Learned estimates of DFT results for real and hypothetical materials:

ML-r2SCAN gives tetragonal B8H32MgNi3 [P4/m] (remark: without LO-TO splitting) a top optical phonon of 2772 cm-1.
ML-r2SCAN gives Sr2EuRuO6 [P21/c] (remark: without LO-TO splitting) a top optical phonon of 707 cm-1.
ML-r2SCANh gives triclinic AsCo2F8NTa2 [P-1] (remark: without LO-TO splitting) a top optical phonon of 847 cm-1.
ML-r2SCAN+U predicts that K2CoSi4O10 [P-1] (remark: without LO-TO splitting) has a top optical phonon of 1155 cm-1.
ML-r2SCAN predicts that cubic AlIrV [F-43m] (remark: without LO-TO splitting) has a top optical phonon of 325 cm-1.
ML-r2SCAN+rVV10 gives monoclinic BBaBiSe4 [C2/m] (remark: without LO-TO splitting) a top optical phonon of 804 cm-1.
ML-r2SCAN+rVV10 gives monoclinic OS3Zr2 [C2/m] (remark: without LO-TO splitting) a top optical phonon of 534 cm-1.
ML-r2SCAN predicts that rhombohedral silicon oxide phosphate [R-3] (remark: without LO-TO splitting) has a top optical phonon of 1312 cm-1.
ML-r2SCAN gives triclinic Ba3O6P2 [P-1] (remark: without LO-TO splitting) a top optical phonon of 952 cm-1.
ML-r2SCAN+rVV10 predicts that orthorhombic Au2PaS4Si [C222_1] (remark: without LO-TO splitting) has a top optical phonon of 516 cm-1.
ML-r2SCANh predicts that RbZr6(CN2)2Br21 [C2/m] (remark: without LO-TO splitting) has a top optical phonon of 1885 cm-1.
ML-r2SCAN gives rhombohedral CdN2Ti3 [R-3m] (remark: without LO-TO splitting) a top optical phonon of 611 cm-1.
ML-r2SCAN+rVV10 gives tetragonal K2Nb3Se6 [P4/nmm] (remark: without LO-TO splitting) a top optical phonon of 292 cm-1.
ML-r2SCAN+U predicts that spiroffite-type Co2O8Te3 (remark: without LO-TO splitting) has a top optical phonon of 758 cm-1.
ML-r2SCAN predicts that Rb6Mg3Ga4Ge3Te18 [P-1] (remark: without LO-TO splitting) has a top optical phonon of 289 cm-1.
ML-r2SCAN gives orthorhombic C2Hf9Ru6Si9Th [Cmcm] (remark: without LO-TO splitting) a top optical phonon of 644 cm-1.